Pb in the Pd matrix (T = 850 K) | ML-DFT-r2SCAN | GB segregation free energy -0.3 eV